Co4Pr4Ce3Si3I5 (P-3m1) by ML-r²SCAN+rVV10 => formation energy -1.00 eV/atom
MgZnCl4 (I41cd) by ML-DFT (r2SCAN) => formation energy -1.73 eV/atom
Cs8I3Br5 (R-3m) by ML-r²SCAN+rVV10 => formation energy -1.92 eV/atom
Ir2RuB2 (P6_3/mmc) by ML-DFT (r2SCAN) => formation energy -0.24 eV/atom